Estimates from a network trained on simulations (not first-principles results):

We ran ML-r²SCAN on Ba2InSbTe5 (space group P-62m) and found that its hole mass is 0.75 m_e. When trigonal NiTiTeO6 (space group P-31c, no. 163) is calculated with ML-r²SCAN+U, the hole mass is 4.4 m_e. When monoclinic ordered Ge0.5Si3.5As3 (space group C2/m, no. 12) is calculated with ML-HSE06 with spin-orbit coupling where it matters, averaged at 300 K, over all directions, the mean hole mass in HSE06 is 0.50 mₑ. We ran ML-r²SCAN on orthorhombic Lu3NbSe4O14 (space group Amm2, no. 38) and found that its hole mass is 2.88 m_e. We ran ML-r²SCAN on BiInTa2O8 (space group P-1) and found that its hole mass is 2.96 m_e. We ran ML-r²SCAN on monoclinic Li2PbGeSe2S2 (space group C2, no. 5) and found that its hole mass is 0.69 m_e. When triclinic VI2·2H2O (space group P-1, no. 2) is calculated with ML-r²SCAN+U, the hole mass is 8.7 m_e. When triclinic H13C11IN11O2 (space group P-1, no. 2) is calculated with ML-r²SCAN, the hole mass is 9.2 m_e. We ran ML-r²SCAN on Cd4Be3Si3O12Se (space group P-43n) and found that its hole mass is 12.1 m_e. When K5CsH6 (space group C2/m) is calculated with ML-r²SCAN+rVV10, the hole mass is 2.09 m_e. We ran ML-r²SCAN+rVV10 on triclinic C16H19NO2Cr (space group P-1, no. 2) and found that its hole mass is 28.2 m_e. When triclinic C15H17AuBrN5 (space group P-1, no. 2) is calculated with ML-r²SCAN+rVV10, the hole mass is 7.1 m_e.